# Approximate values from a learned model for known or invented materials

crystal  space group  case  method  result
BaK₂P₄O₁₂  No. 82  temperature: 300 K  ML-r2SCAN  κ_L (isotopically pure) 0.91 W/m-K
CsMoO₆I  No. 33  temperature: 300 K  ML-r2SCAN  κ_L (isotopically pure) 0.97 W/m-K
In₂NaKSe₄  No. 97  temperature: 300  ML-r2SCAN+rVV10  mean κ_lat at 300 K with no phonon–isotope scattering (r2SCAN phonon BTE) 1.26 W/m-K
Cs₁₀Sn₂Bi₄SbPd  No. 62  -  ML-r2SCAN+rVV10  mean κ_lat at 300 K with no phonon–isotope scattering (r2SCAN phonon BTE) 0.240 W/m-K
AuAgCs₂Se₆  No. 119  temperature: 300 K  ML-r2SCAN+rVV10  κ_L (isotopically pure) 0.38 W/m-K
Cd2MgS3  Cmc21  at 300 K  ML-r2SCAN  κ_L (isotopically pure) 6.8 W/m-K
Li₂HP₃O₉  No. 20  temperature: 300  ML-r2SCAN  mean κ_lat at 300 K with no phonon–isotope scattering (r2SCAN phonon BTE) 1.77 W/m-K
Sr₂GeO₄  No. 139  temperature: 300 K  ML-r2SCAN+U  κ_L (isotopically pure) 9.8 W/m-K
InLaS₂  No. 194  temperature: 300 K  ML-r2SCAN+rVV10  κ_L (isotopically pure) 1.09 W/m-K
CaCdHf2O6  P21/m  at 300 K  ML-r2SCAN  κ_L (isotopically pure) 3.3 W/m-K
SnScAsO₆  No. 102  temperature: 300  ML-r2SCAN  mean κ_lat at 300 K with no phonon–isotope scattering (r2SCAN phonon BTE) 18.4 W/m-K
Ga₂BeGeN₄  No. 7  temperature: 300  ML-r2SCAN+rVV10  mean κ_lat at 300 K with no phonon–isotope scattering (r2SCAN phonon BTE) 81 W/m-K
CrRb₂Te₃O₁₂  No. 166  temperature: 300 K  ML-r2SCAN  κ_L (isotopically pure) 3.3 W/m-K
Al₃₅TiAs₁₈P₁₈  No. 6  temperature: 300  ML-r2SCAN  mean κ_lat at 300 K with no phonon–isotope scattering (r2SCAN phonon BTE) 27.9 W/m-K
Dy₂TeS₂  No. 62  temperature: 300 K  ML-r2SCAN  κ_L (isotopically pure) 2.13 W/m-K
Bi₂Co₂TiHf  No. 6  -  ML-r2SCAN  mean κ_lat at 300 K with no phonon–isotope scattering (r2SCAN phonon BTE) 11.9 W/m-K
PbGaZnN₃  No. 4  temperature: 300  ML-r2SCAN  mean κ_lat at 300 K with no phonon–isotope scattering (r2SCAN phonon BTE) 29.9 W/m-K
BeCu₂SiSe₄  No. 2  -  ML-r2SCAN+rVV10  mean κ_lat at 300 K with no phonon–isotope scattering (r2SCAN phonon BTE) 5.1 W/m-K
Cd₆Mg₂P₃Cl₇  No. 122  -  ML-r2SCAN+rVV10  mean κ_lat at 300 K with no phonon–isotope scattering (r2SCAN phonon BTE) 0.69 W/m-K
Li6SbAsO8  P-31m  -  ML-r2SCAN  mean κ_lat at 300 K with no phonon–isotope scattering (r2SCAN phonon BTE) 7.2 W/m-K
Ni2Mo3N10F25  R-3  at 300 K  ML-r2SCAN+U  κ_L (isotopically pure) 0.99 W/m-K
ZnCu₂SiTe₄  No. 121  -  ML-r2SCAN  mean κ_lat at 300 K with no phonon–isotope scattering (r2SCAN phonon BTE) 9.0 W/m-K
Ti₃MgLi₂O₈  No. 198  temperature: 300 K  ML-r2SCAN  κ_L (isotopically pure) 6.5 W/m-K
GaY₄N₅  No. 1  temperature: 300 K  ML-r2SCAN  κ_L (isotopically pure) 5.0 W/m-K
Ti₃Ca₂O₈  No. 166  temperature: 300  ML-r2SCAN+rVV10  mean κ_lat at 300 K with no phonon–isotope scattering (r2SCAN phonon BTE) 4.4 W/m-K
Sn₃ZnRbAs₅  No. 1  -  ML-r2SCAN+rVV10  mean κ_lat at 300 K with no phonon–isotope scattering (r2SCAN phonon BTE) 1.79 W/m-K
W₃TeS₅  No. 13  temperature: 300 K  ML-r2SCAN+rVV10  κ_L (isotopically pure) 47 W/m-K
Ba₁₀P₆O₂₄S  No. 147  temperature: 300  ML-r2SCAN  mean κ_lat at 300 K with no phonon–isotope scattering (r2SCAN phonon BTE) 0.73 W/m-K
RaSb₂O₆  No. 63  -  ML-r2SCAN  mean κ_lat at 300 K with no phonon–isotope scattering (r2SCAN phonon BTE) 6.0 W/m-K
Ag₂BaSiTe₃S  No. 8  temperature: 300 K  ML-r2SCAN  κ_L (isotopically pure) 0.51 W/m-K
NbKB₂O₆  No. 9  -  ML-r2SCAN  mean κ_lat at 300 K with no phonon–isotope scattering (r2SCAN phonon BTE) 1.69 W/m-K
Ca2NBr  P63/mmc  at 300 K  ML-r2SCAN  κ_L (isotopically pure) 5.2 W/m-K